Compound; Space group; Theory; Result
PF5; P63/mmc; ML-r2SCAN+rVV10; valence-band separation E_v1 − E_v2 0.003 eV
Ba2RhIrGe; No. 129; ML-r2SCAN; CIELAB lightness 68.2